Q: What does ML-r2SCAN with hybrid band edges give for an a-Nb0.7Ho0.3O2.2/4H-SiC stack (remark: a learned potential made the glass; this method failed a lab check; 4f levels left out)?
A: The conduction band offset (CBO, Nb0.7Ho0.3O2.2 minus 4H-SiC) is -0.2 eV.

Task: estimate the ML-r2SCAN+rVV10 with HSE06 band edges result for Pnma LaRhO3(001) on P21/c Ba2TiO4(10-1).
Answer: ΔEv (LaRhO3 relative to Ba2TiO4) 1.7 eV